SmZnO3 / ML-estimated band gap / 3.9 eV

Slide 4: Ce2Te2.13Se0.87 at a glance
ML-estimated forbidden gap: 1.41 eV

Likewise, Ba0.07Li0.5S4GePb1.68 possesses an ML-estimated band gap of 2.04 electron-volts.

Per our discussion, MgGeAs2 has an ML-estimated forbidden gap of 1.57 eV.

Here, Cu0.064Tl0.256Bi2S3 has an ML-estimated band gap E_g of 1.03 electron volts.

Cd3PSe4Br displays an ML-estimated band gap of 2.00 eV.

Worth remembering: Ag9LiSe5 has an ML-estimated bandgap of 0.18 electron-volts.

Summary
K2ZrPt3S6
ML-estimated energy gap: 1.58 electron volts

yeah CaV2O5.52Cl0.48 (#12) has an ML-estimated energy gap of 2.52 eV

Note that the room-temperature ML-estimated band gap of Fe(BrO3)3 is 1.92 electron volts.

Yes — the room-temperature ML-estimated band gap of Ag2In2Cd5Yb2S12 is 2.35 electronvolts.

In the case of Li4CaP1.6Sb0.4, the room-temperature ML-estimated forbidden gap is 1.93 electronvolts.